ML-r2SCAN+rVV10 gives amorphous Ta55La26Nb19 oxynitride with 55% N (remark: a learned potential made the glass) a modulus of elasticity of 116 GPa.
ML-HSE predicts that BaMnGeSb2 (P42mc) has an estimated E<sub>g</sub> of 0.0 eV.
ML-HSE06 + spin-orbit coupling predicts that AlSb/In0.5Al0.5As on InP(001) (remark: this method failed a lab check) has a valence band step from In<sub>0.5</sub>Al<sub>0.5</sub>As to AlSb of 0.7 eV.
ML-r2SCAN+rVV10 with HSE06 band edges predicts that Fd-3m ZnAl2O4(100) on P-3m1 Rb2PtC2(10-10) has a valence band step from Rb<sub>2</sub>PtC<sub>2</sub> to ZnAl<sub>2</sub>O<sub>4</sub> of -4.2 eV.
ML-r2SCAN with hybrid band edges predicts that the Sb<sub>0.6</sub>La<sub>0.4</sub>O<sub>1.5</sub>/GaAs interface (remark: a learned potential made the glass; this method failed a lab check) has a conduction band discontinuity (Sb<sub>0.6</sub>La<sub>0.4</sub>O<sub>1.5</sub> relative to GaAs) of 1.2 eV.
ML-r²SCAN predicts that the (001) face of LaNiCd (Cmcm, #63) has a surface energy of 1.0 J/m^2.
ML-r2SCAN+rVV10 predicts that hexagonal Hf<sub>5</sub>Si<sub>3</sub>(10-10) with a monoclinic AlGa<sub>3</sub>N<sub>4</sub>(010) [wurtzite (11-20)] overlayer (remark: this method failed a lab check) has an ideal work of separation (W<sub>sep</sub>) of 3.5 J/m^2.
ML-r2SCAN+rVV10 gives amorphous Zr86Zn9N5 oxide (remark: a learned potential made the glass) a mass per unit volume of 5.5 g/cc.